Neural-network predictions

Calculations on I41md NbP(001) on P63/mmc BN(0001), fit 2 with ML-r²SCAN+rVV10 with HSE06 band edges (remark: this method failed a lab check) yield an electron barrier of 2.0 eV.
With ML-r²SCAN+rVV10 with HSE06 band edges, we obtain for TiSi2(021) [Cmcm]/cubic Dy2O3(110) (remark: this method failed a lab check; 4f levels left out) an electron barrier of 1.4 eV.